Estimated by a model fitted to DFT

| formula | symmetry | case | method | remark | result |
|---|---|---|---|---|---|
| β-Ga2O3 | - | nearest-neighbor pair of an extra, interstitial iron atom and carbon at an oxygen site | surrogate HSE06 | - | neutral binding energy 1.4 eV |
| bulk 2H-WSe2 | - | Nb at a site normally held by W with Ta substituting for W as its nearest neighbour | estimated HSE06 | - | binding energy (positive if they attract) (Nb_W(-1) + Ta_W(-1) + h⁺ → Nb_W–Ta_W(-1)) -0.2 eV |
| 4H-SiC | P63mc | Cl on the C sublattice directly beside one Sb atom in place of a host C atom | ML-HSE06 | shallow levels aren't counted | E_C − ε(+1/0) 0.65 eV |
| bixbyite In2O3 | - | interstitially diffusing Lu carrying total charge +3 | estimated r2SCAN | - | kinetic barrier to long-range diffusion 1.88 eV |
| silicon | - | first-neighbour pair formed by a single Pd atom replacing Si and an interstitial Be atom | ML-predicted HSE06 | - | binding energy of the -1 complex 1.1 eV |
| θ-Al2O3 | - | first-neighbour pair formed by the N-on-O substitution and an extra F atom between lattice sites | surrogate HSE06 | shallow levels aren't counted | position of the +1/0 level above the VBM 1.49 eV |
| polar orthorhombic HfO2 | Pca21 | F on the O site next to Mn at a Hf site | ML-predicted HSE06 | shallow levels aren't counted | ε(+3/+2) referenced to the valence band edge 0.47 eV |
| HfZrO4 | Pc | complex of a single Li atom replacing Hf and Zn occupying one Hf site at nearest-neighbour separation, an ordered alloy | ML-HSE06 | - | binding energy of the complex formed via Li_Hf(0) + Zn_Hf(-1) → Li_Hf–Zn_Hf(-1) 1.3 eV |
| wurtzite GaN | P63mc | Mn at a site normally held by Ga adjacent to Ti occupying one Ga site | estimated HSE06 | - | defect-pair binding energy for Mn_Ga(0) + Ti_Ga(+1) → Mn_Ga–Ti_Ga(+1) 0.2 eV |
| wurtzite AlN | - | iron at an aluminum site next to gallium replacing an aluminum atom | estimated HSE06 | - | binding energy (Fermi level at the valence band's top) 0 eV |
| zinc-blende ZnSe | - | As substituting for Zn in the first coordination shell of Al at a site normally held by Zn | estimated HSE06 | - | binding energy of the pair in charge state +1 0.19 eV |
| zinc-blende CdTe | F-43m | complex of Ag occupying one Cd site and an empty Cd lattice site at nearest-neighbour separation | surrogate HSE06 | shallow levels aren't counted | transition level for -2/-3 relative to the VBM 0.93 eV |
| diamond-cubic Ge | - | Cu_i defect next to an interstitial Na atom | estimated HSE06 | shallow levels aren't counted | thermodynamic +2/0 level above the valence band 0.64 eV |
| m-zirconia | - | pair made of an O vacancy defect and the vanadium interstitial | estimated HSE06 | shallow levels aren't counted | trap level Et − Ev (5+/4+) 1.97 eV |
| crystalline InGaZnO4, with Ga and Zn ordered in rows | - | Na substituting for In and substitutional Ta on the Zn site on neighbouring sites | ML-predicted HSE06 | - | fixed-charge binding energy (q = +1) 1.95 eV |
| wurtzite ZnO | P63mc | Hf_Zn-Cl_i complex | surrogate HSE06 | - | pair binding energy at total charge +3 -0.93 eV |